Machine-learning estimates, not calculations

Si2N2O [Cmc21], nearest-neighbor pair of interstitial carbon and a P_N substitution by estimated HSE06 (remark: shallow levels aren't counted) -> transition level for 0/-1 relative to the VBM 4.45 eV